Properties predicted by machine learning for known or invented materials:

formula & space group & case & functional & remark & result \\
\hline
Br₃Fe₂NO₁₃ & P2₁ & - & ML-r2SCAN+U & - & electron band mass 22 mₑ \\
Si₀.₈₆Sc₀.₁Mg₀.₀₄O₀.₉₇₅N₀.₆₂₃ glass & - & - & ML-r2SCAN meta-GGA & a learned potential made the glass & predicted E_gap (incl. tail states) 3.1 eV \\
Mg₄S₇TeZn₄ & F-43m & - & ML-r2SCANh & without LO-TO splitting & top zone-centre optical mode 370 cm^-1 \\
Ti3Ge2N2 & P63/mmc & - & ML-r2SCAN meta-GGA & - & predicted bandgap 0.0 eV \\
ordered Cd₀.₂₅Zn₀.₇₅Te & P-43m & N incorporated on the Te sublattice & ML-r2SCAN+rVV10 with HSE06 band edges & further charges may be stable & charge-state transition level (0/-1) referenced to the VBM 0.1 eV \\
C13H14O7 & P-1 & - & ML-r2SCAN meta-GGA & - & electron band mass 8 mₑ \\
silver chromium disulfide & P6₃/mmc & (11-20) slab, from the bulk band edges & ML-HSE06 hybrid DFT & - & ionisation energy 6.2 eV \\
intermetallic Hf₃Ti₃GaPd₁₉ & Pmm2 & - & ML-r2SCAN meta-GGA & - & modulus of rigidity 78 GPa \\
silicon carbide & F-43m & Sb incorporated on the C sublattice & ML-r2SCAN meta-GGA & further charges may be stable & charge-state transition level (+1/0) referenced to the VBM 2.2 eV \\
Ge₂HfN₄ & Pbam & (211) slab, from the bulk band edges & ML-r2SCAN meta-GGA & - & ionisation energy 5.8 eV \\
intermetallic YInSn₂ & P4/mmm & (001) slab & ML-r2SCAN meta-GGA & - & work function φ 4.1 eV \\
intermetallic Ca₄Ag₃Al & P2₁/c & - & ML-r2SCAN meta-GGA & - & modulus of rigidity 15 GPa \\
Si₀.₉₆Ti₀.₀₄O₁.₅₅₆N₀.₂₉₆ glass & - & - & ML-r2SCAN meta-GGA & a learned potential made the glass & formation energy -2.6 eV atom⁻¹ \\
potassium lanthanum cerium telluride (K₂LaCeTe₄) & P2/m & temperature: 300 K & ML-r2SCAN+rVV10 & - & kL (no isotope scattering) 2.6 W/(m·K) \\
As₂Pd₆Si & P-62m & - & ML-r2SCAN meta-GGA & - & ΔEf -0.5 eV atom⁻¹ \\
Zr₂InN(0001) [P6₃/mmc]/Ba₂CaWO₆(110) [I4/m] Schottky contact & - & - & ML-r2SCAN+rVV10 with HSE06 band edges & this method failed a lab check & ΦBn 0.3 eV \\
platinum selenide (PtSe) & R-3c & - & ML-GW (G0W0@r2SCAN) & - & predicted bandgap 0.8 eV \\
GdTaO₄(001) [P2/c]/ZnF₂(110) [P4₂/mnm] & - & - & ML-r2SCAN+rVV10 & this method failed a lab check & work of separation (WoS) 1.2 J m-2 \\
MgO₁₀Te₂V₂ & P-1 & - & ML-r2SCAN meta-GGA & - & modulus of rigidity 45 GPa \\
CaMn₂O₉V₂ & Pnma & - & ML-r2SCAN+U & - & hole effective mass mh* 5 mₑ \\
As₄₃Ga₁₁Ge₅S₄₁ glass & - & - & ML-r2SCAN+D3 & a learned potential made the glass & formation energy -0.2 eV atom⁻¹ \\
manganese iron oxide (Mn₄FeO₈) & C2/m & - & ML-r2SCAN, quasi-harmonic to first order & - & average linear CTE at 300 K (r2SCAN) 8 ×10⁻⁶ K⁻¹ \\
Lu/GaN(10-10) & - & - & ML-r2SCAN with HSE06 band edges & this method failed a lab check & ΦBn 0.7 eV \\
intermetallic YTiPd₁₆ & I4₁md & - & ML-r2SCAN meta-GGA & - & ħω_p 3.6 eV \\